Crystal, Symmetry, System, Method, Remark, Result
U2K2SiO8F2, "I4_1/amd, no. 141", -, ML-r2SCAN, -, vib. free energy (200 K) 44.7 meV/atom
Al6Sr6Sb7As3, "P-43m, no. 215", "As monovacancy (VAs), under the most favorable growth conditions for the defect", ML-r²SCAN+rVV10 with HSE06 band edges, further charges may be stable, "E_f(q = -1, EF = E_VBM) 2.95 eV"
MoSn3O6, "C2/c, no. 15", "Mo monovacancy (VMo), under the most favorable growth conditions for the defect", ML-r²SCAN with HSE06 band edges, further charges may be stable, "E_f(q = +2, EF = E_VBM) 3.06 eV"
CdUTe4, "Imm2, no. 44", -, ML-r²SCAN+rVV10, -, maximum local moment m_max 2.40 μB
Na4MgGe2S6, C2, -, ML-r²SCAN + SOC, -, spin-orbit-induced spin splitting in the valence band 6.88 meV
Pd2Zn5Zr2F27, "P4_12_12, no. 92", -, ML-r²SCAN shifted to the HSE06 gap, -, maximum theoretical PV efficiency for a 0.5-micrometer-thick absorber (direct absorption only) 12.4 %
MoMnOF4, "Pbcm, no. 57", -, ML-r²SCAN+U and HSE06, -, band center of the strongest IR absorption 614 cm⁻¹
Cu2Ge, "Fm-3m, no. 225", -, ML-r2SCAN, -, integrated molar absorption coefficient of the strongest IR band 479 km/mol